These calculated values have been blurred a little, so none is exact

We ran approximate HSE06 on La at a site normally held by Zr and an extra F atom between lattice sites on neighbouring sites in monoclinic ZrO2 (space group P21/c) (remark: La_Zr–F_i(+1) can rearrange into a lower defect; the host may rearrange around La_Zr–F_i(+1); a lower state of La_Zr–F_i(+1) may be missing; the host may rearrange around La_Zr(+2); F_i(+1) can rearrange into a lower defect; F_i can rearrange into a lower defect) and found that its pair binding energy for a Fermi level at the host's own trapped hole's level is 2.09 eV. When F(i) in Ni (space group Fm-3m) (fcc) is calculated with approximate r2SCAN, the hopping barrier for long-range diffusion (in all three dimensions) is 1.1 eV. We ran approximate HSE06 on Al on Hf's site next to Al on Hf's site in Hf0.5Zr0.5O2 in hafnia's polar orthorhombic form, with Hf and Zr in alternate (001) planes (remark: the host may rearrange around Al_Hf–Al_Hf(0)) and found that its binding energy for all-neutral constituents is 1.68 eV. We ran approximate HSE06 on the first-neighbour pair formed by a vacancy on the Si sublattice and F on the C sublattice in 4H-SiC (remark: v_Si can rearrange into a lower defect) and found that its binding energy associated with F_C(0) + v_Si(-3) → F_C–v_Si(-3) is 4.47 eV. We ran approximate HSE06 on Sr at a site normally held by Hf next to Ca on the Hf sublattice in monoclinic HfO2 (space group P21/c) (remark: the host may rearrange around Ca_Hf–Sr_Hf(-1); the host may rearrange around Ca_Hf(0)) and found that its pair binding energy at total charge -1 is 0.78 eV. We ran approximate HSE06 on a S atom occupying a C site in diamond and found that its transition level for +2/+1 relative to the VBM is 2.42 eV. We ran approximate HSE06 on the nearest-neighbour pair of Hf substituting for Al and S on the N sublattice in wurtzite AlN (space group P63mc) and found that its fixed-charge binding energy for Hf_Al(+1) + S_N(+1) → Hf_Al–S_N(+2) is -0.73 eV. We ran approximate HSE06 on the Si_Ga-H_i pair in wurtzite GaN and found that its Fermi-level-dependent binding energy at the conduction band's bottom is 0.53 eV. When Al occupying one Y site adjacent to Al on the Y sublattice in bixbyite Y2O3 is calculated with approximate HSE06, the neutral complex dissociation energy is -0.03 eV. When the nearest-neighbour configuration of F substituting for O and Al on the Mg sublattice in rock-salt MgO is calculated with approximate HSE06, the transition level above valence band (+2/0) is 6.02 eV. When interstitial Mo diffusion in ZrSiO4 (space group I41/amd) (zircon-type, charge +2, unpaired electrons: 2) is calculated with approximate HSE06, the activation energy for migration (along [0 0 1]) is 1.42 eV. We ran approximate r2SCAN on La migration by the interstitial mechanism in BAs (space group F-43m) (zinc-blende, charge +3) (remark: r2SCAN's barrier changed by -0.31 eV from the smaller supercell to the larger, so it may not be converged in the cell's size; The final single points moved r2SCAN's barrier by +0.19 eV, so it depends on the k-points, or on which electronic state a run finds) and found that its migration barrier (in all three dimensions) is 1.76 eV. When the Ge_Al-La_Al complex in α-Al2O3 (space group R-3c) is calculated with approximate HSE06, the pair binding energy (Ge_Al(+1) + La_Al(0) → Ge_Al–La_Al(+1)) is 0.02 eV. We ran approximate r2SCAN on interstitial P in charge state +5 in hexagonal La2O3 (remark: The lowest form's or the saddle's largest moves, in the smaller cell and then in HSE06, add up to over 0.8 Å, so HSE06's value is less sure) and found that its kinetic barrier to long-range diffusion (within the (0 0 1) plane) is 2.49 eV. We ran approximate HSE06 on Cl on Se's site next to Cl on Se's site in bulk 2H-WSe2 (remark: Cl_Se–Cl_Se(+2) has its parts in two layers) and found that its ε(+2/0) measured down from the conduction band edge is 0.19 eV. We ran approximate HSE06 on interstitial H immediately neighbouring the Al monovacancy in B3 AlAs (remark: v_Al–H_i can rearrange into a lower defect) and found that its 0/-1 level relative to the VBM is 0.63 eV.